According to ML-r2SCAN, Cd2Co7Cu8NiB (P4mm) (remark: without LO-TO splitting) has an ω_max(Γ) of 465 cm⁻¹.